Estimates, from a fitted model

compound | ML-estimated elastic stiffness constant C11 [GPa]
Tl3TeF, 53
LiNi0.3Al0.05Ca0.15Co0.5O2, 267
La3B2, 88
Mo5GeB2, 460
La1.12Sr0.88CuO4 (I4/mmm, no. 139), 243
KBaF3, 77
MnSn0.8554Zn0.0546 (Fm-3m), 117
SnSi2Ir2, 301
Cs6Tl2PtBr16, 18.1
NbBr0.392N0.588, 279
Al4.27Rh8.73, 290
Cs3Cu3ReNCl13, 18.0
NdNb10Lu2 (I4/mmm, no. 139), 168
SrPt2Sb1.8In0.2, 136
SrZr, 49.1
Tb3NdMoO9, 228